Surrogate-model predictions

Crystal; Method; Remark; Work of separation [J/m²]
P6/mmm La10Si8O3(10-10) on Fm-3m HfN(100); estimated r2SCAN+rVV10; -; 1.61
Pnma Ir2Si(001) on I41md NbAs(001); estimated r2SCAN+rVV10; -; 4.46
CdCN₂(011̄2) on a BaO₂(110) substrate; estimated r2SCAN+rVV10; -; 0.61
ZrMo₂(110) on a Ti₂O₃(011̄2) substrate; estimated r2SCAN+rVV10; -; 2.65
CoAl(110)/AlN(101̄0) (wurtzite type) interface; estimated r2SCAN+rVV10; this method failed its lab check; 2.32
ZrAl₃(001) on a SrNbO₃(010) substrate; estimated r2SCAN+rVV10; -; 2.44
V₃B₂(201) on a LiTl(110) substrate; estimated r2SCAN+rVV10; -; 2.36
LaRu₂(111) on an InTaO₄(010) substrate; estimated r2SCAN+rVV10; this method failed a lab check: work of separation; 2.24
Fddd TiGe2(111) on C2/m CuAl(001); estimated r2SCAN+rVV10; -; 2.37
Cu(100) on a MgNb₂O₆(110) substrate; estimated r2SCAN+rVV10; this method failed a lab check: work of separation; 1.09
Nb₃S₄(101̄0) on a K₂SnCl₆(100) substrate; estimated r2SCAN+rVV10; this method failed a lab check: work of separation; 0.8
SmRh(110) on an YIr₂(110) substrate; estimated r2SCAN+rVV10; -; 3.54